Surrogate-model predictions

ML-r2SCAN+rVV10 run on Pmmn Cu3Sn(021) on Cmce Bi2TeO6(110) (remark: this method failed a lab check: work of separation) finished: W_sep = 1.49 J m⁻²
ML-r2SCAN+rVV10 run on Cmcm YGe(010) on R-3m KErTe2(0001) (remark: this method failed a lab check: work of separation) finished: W_sep = 0.48 J m⁻²
ML-r2SCAN+rVV10 run on Rb₂O(111) [Fm3̄m] deposited on Y₂SiO₅(111̄) [C2/c] finished: W_sep = 1.36 J m⁻²
ML-r2SCAN+rVV10 run on Au(001)/YB₂(101̄1) stack (remark: this method has passed no lab check, and failed one on pairs that react) finished: W_sep = 2.85 J m⁻²
ML-r2SCAN+rVV10 run on R-3m KLuS2(0001) on P-3m1 ZrSe2(0001) finished: W_sep = 0.45 J m⁻²
ML-r2SCAN+rVV10 run on Al(110) [Fm3̄m] deposited on ZnTe(100) [F4̄3m] (remark: this method failed a lab check: work of separation) finished: W_sep = 0.7 J m⁻²
ML-r2SCAN+rVV10 run on NbAu₂(101̄1) [P6/mmm] deposited on BaO₂(110) [I4/mmm] (remark: this method failed a lab check: work of separation) finished: W_sep = 1.94 J m⁻²
ML-r2SCAN+rVV10 run on La₄O₄Se₃(100) [Amm2] deposited on RbTmS₂(0001) [R3̄m] finished: W_sep = 0.59 J m⁻²
ML-r2SCAN+rVV10 run on CaP(101̄0) [P6̄2m] deposited on CuGaS₂(101) [I4̄2d] finished: W_sep = 1.1 J m⁻²
ML-r2SCAN+rVV10 run on F-43m GaSb(100) on I-42d AgAlSe2(101) finished: W_sep = 0.74 J m⁻²
ML-r2SCAN+rVV10 run on CrB₄(100) [Pnnm] deposited on Fe₃Si(110) [Fm3̄m] finished: W_sep = 4.63 J m⁻²
ML-r2SCAN+rVV10 run on Fe₃C(010) [Pnma] deposited on W(110) [Im3̄m] finished: W_sep = 5.57 J m⁻²
ML-r2SCAN+rVV10 run on HoTl(100) [Pm3̄m] deposited on Mg(0001) [P6₃/mmc] finished: W_sep = 1.67 J m⁻²
ML-r2SCAN+rVV10 run on RbDyO₂(0001) [R3̄m] deposited on V₂O₅(001) [P2₁/m] finished: W_sep = 0.85 J m⁻²
ML-r2SCAN+rVV10 run on Al(110) [Fm3̄m] deposited on Tc(101̄1) [P6₃/mmc] finished: W_sep = 4.26 J m⁻²
ML-r2SCAN+rVV10 run on IrGe₄(0001) [P3₁21] deposited on PdCoO₂(0001) [R3̄m] finished: W_sep = 4.11 J m⁻²
ML-r2SCAN+rVV10 run on Ru₅Si₃(010) [Pbam] deposited on NiAl(110) [Pm3̄m] finished: W_sep = 3.59 J m⁻²
ML-r2SCAN+rVV10 run on Im-3m Na(100) on F-43m InP(100) (remark: this method failed a lab check: work of separation) finished: W_sep = 1.68 J m⁻²
ML-r2SCAN+rVV10 run on Zr(101̄1) [P6₃/mmc] deposited on Ni₃C(112̄3) [R3̄c] finished: W_sep = 5.03 J m⁻²
ML-r2SCAN+rVV10 run on K₃As(101̄0) [P6₃/mmc] deposited on CaNb₂O₆(100) [Pbcn] finished: W_sep = 1.1 J m⁻²